Machine-learning estimates.

Eu2LuHf3N3O6 (I222)
functional: ML-DFT-r2SCAN
remark: without LO-TO splitting
highest-frequency Γ mode without LO–TO splitting: 776 1/cm